Compound & Space group & System & Method & Remark & Result \\
\hline
LiMo₂N₇Sr₄(010) surface & P2/c & - & ML-r²SCAN & - & ionization potential 2.69 eV \\
face-centered cubic Al & - & isolated Ge solute atom & ML-r²SCAN & - & heat of solution from its element 0.68 eV \\
Rh & Fm-3m & dilute Mo solute & ML-r²SCAN & - & heat of solution from its element -1.04 eV \\
In₂LuO₄Sc & R3̄m & - & ML-r²SCAN & - & plasma frequency 3.34 eV \\
AsS₂(311) surface & C2/m & from the bulk band edges & ML-HSE & - & ionization potential 5.69 eV \\
GeO₆SbSc(110) surface & P4₂nm & - & ML-r²SCAN & - & surface energy 1.17 J/m2 \\
B₁₄Be₃ & R3m & - & ML-r²SCAN & - & shear modulus 142 GPa \\
Cu₂O(110) [Pn3̄m] covered by SiO₂(100) [P4₁2₁2] & - & - & ML-r2SCAN+rVV10 & this method failed a lab check & work of separation 2.23 J/m² \\
PbPd₁₆Si₁₅ & Cm & - & ML-r²SCAN & - & bulk modulus 154 GPa \\
LiO₂Sc & C2/c & - & ML-r²SCAN & - & bulk modulus 128 GPa \\
SrS(100) [Fm3̄m]/MgS(100) [Fm3̄m] interface & - & - & ML-r2SCAN+rVV10 with HSE06 band edges & - & valence offset (film less substrate) 0.07 eV \\
amorphous Ga56Zn24As20 oxide & - & - & ML-r²SCAN & a learned potential made the glass & static dielectric constant 11.1 \\
ScIn3 on AlGaN2(10-10) & - & - & ML-r²SCAN & - & interface energy 0.38 J/m² \\
BiSc₃Se₆ & P2₁/m & temp. 300 K & ML-r2SCAN+rVV10 & - & isotopically pure lattice thermal conductivity 1.08 W/(m K) \\
Ge/Si₁₋ₓGeₓ (x = 0.5) interface, (110) orientation, at the in-plane lattice constant of Si₀.₀₃₁₂₅Ge₀.₉₆₈₇₅ & - & - & ML-HSE06+SOC & this method failed a lab check & hole barrier from the first layer into the second 0.33 eV \\
amorphous La₂O₃-CaO (41.8 mol% La₂O₃, balance CaO) & - & - & ML-r2SCAN+rVV10 & a learned potential made the glass & Young's modulus 70 GPa \\
Ca₂S₄SnSr(011̄) surface & P1 & - & ML-r2SCAN+rVV10 & - & surface energy 0.54 J/m2 \\
AlHfO₅Sc & Pbam & - & ML-r²SCAN & - & electron effective mass 1.46 m_e \\
Fe2CoO6 & P4mm & - & ML-r2SCAN+rVV10 & - & bulk modulus 194 GPa \\
Sb(0001) bonded to Sc₂Si₂O₇(111) (thortveitite structure) & - & - & ML-r2SCAN+rVV10 & this method failed a lab check & work of separation 0.29 J/m² \\
GaNi₅Se₂ & I4/mmm & - & ML-r2SCAN+rVV10 & - & bulk modulus 60 GPa \\
Hf2Zn4O9 & Pbcn & - & ML-r2SCAN+U & - & shear modulus 56 GPa \\
a-HfO₂/crystalline NbRu interface & - & - & ML-r²SCAN & a learned potential made the glass; this method failed a lab check & effective work function 4.07 eV \\
CuInSe₂ & I4̄2d & substitutional arsenic impurity at the indium site (AsIn), growth conditions giving the lowest defect formation energy & ML-r2SCAN with HSE06 band edges & further charges may be stable & formation energy with Fermi level in mid gap 0.89 eV \\